Estimates for ideal, clean interfaces

formula & theory & remark & interfacial work of separation [J/m2] \\
\hline
I4/m Zr5Te4(110) on P63/mmc Nb2AlC(0001) & surrogate r2SCAN+rVV10 & - & 2.4 \\
NbAs(001) covered by Ho(10-10) & surrogate r2SCAN+rVV10 & - & 3.6 \\
Li3As(10-11) covered by InP(110) & surrogate r2SCAN+rVV10 & - & 0.9 \\
trigonal La2O3(0001) covered by SnSe2(0001) & surrogate r2SCAN+rVV10 & - & 0.5 \\
Pb(001) bonded to RuB2(210) (ruthenium diboride type) & surrogate r2SCAN+rVV10 & this method has passed no lab check, and failed one on pairs that react & 1.5 \\
Be(0001) on B2O3(01−11) (trigonal boria structure) & surrogate r2SCAN+rVV10 & this method failed a lab check: a work of adhesion's change between two substrates & 0.2 \\
Fm-3m Al(111) on P6/mmm YbSi2(10-11) & surrogate r2SCAN+rVV10 & - & 1.4 \\
MgCN2(01-12) covered by NiGe(011) & surrogate r2SCAN+rVV10 & this method failed a lab check: work of separation & 0.5 \\